Surrogate-model predictions

Crystal; Symmetry; System; Method; Result
polar orthorhombic HfO2; -; bromine atom occupying an oxygen site next to a hydrogen interstitial; ML-HSE06; binding energy (attraction positive) for Br_O(+1) + H_i(+1) → Br_O–H_i(+2) -0.01 eV
4H-SiC; -; Co replacing a Si atom next to Lu on the Si site; ML-predicted HSE06; binding energy (positive if they attract) (Co_Si(0) + Lu_Si(-1) → Co_Si–Lu_Si(-1)) 0.36 eV
θ-Al2O3; -; P-on-Al substitution adjacent to Ta at a site normally held by Al; ML-predicted HSE06; fixed-charge binding energy for P_Al(0) + Ta_Al(0) → P_Al–Ta_Al(0) 1.15 eV
wurtzite GaN; P63mc; C_N-Y_Ga pair; ML-HSE06; binding energy at E_F = the valence band's top 0.85 eV